Estimated by a model fitted to DFT

According to estimated r2SCAN+rVV10, Im-3m Nb(111) on Fm-3m K2SiF6(111) (remark: this method failed a lab check: work of separation) has a separation work of 0.4 J/m².
According to estimated r2SCAN+rVV10, CuZn(110) on N-terminated ε-Fe2N-structured Ta2N(0001) (remark: this method has passed no lab check, and failed one on pairs that react) has an ideal work of separation (W_sep) of 1.8 J/m².
According to estimated r2SCAN+rVV10, cubic LaRu2(111) on a hexagonal BeO(0001)A substrate (remark: this method failed a lab check: work of separation) has a separation work of 2.2 J/m².
According to estimated r2SCAN+rVV10, Im-3m Ta(110) on P63/mmc Nd(0001) has a separation work of 3 J/m².
According to estimated r2SCAN+rVV10, Fm-3m CaF2(111) on P63mc PbI2(0001) has a separation work of 0.2 J/m².
According to estimated r2SCAN+rVV10, cubic TiC(100) on a monoclinic HfS3(001) substrate (remark: this method failed a lab check: work of separation) has a separation work of 0.5 J/m².
At the estimated r2SCAN+rVV10 level, bcc Na(100) on a tetragonal TiH2(112) substrate shows a separation work of 0.7 J/m².
According to estimated r2SCAN+rVV10, Mg(0001) on OsB2(110) (ruthenium diboride structure) (remark: this method has passed no lab check, and failed one on pairs that react) has an ideal work of separation (W_sep) of 2.5 J/m².
According to estimated r2SCAN+rVV10, delafossite PtCoO2(0001) on a rhombohedral Bi(01-12) substrate has a separation work of 3.5 J/m².
At the estimated r2SCAN+rVV10 level, tetragonal W5Si3(100) on a trigonal Ti3O(10-10) substrate shows a separation work of 3.9 J/m².
According to estimated r2SCAN+rVV10, rhombohedral RbLuSe2(0001) on a rhombohedral Al2O3(0001) substrate has a separation work of 0.6 J/m².
According to estimated r2SCAN+rVV10, TiAl(101) on scheelite-structured LiYF4(101) (remark: this method failed a lab check: a work of adhesion's change between two substrates) has an ideal work of separation (W_sep) of 0.7 J/m².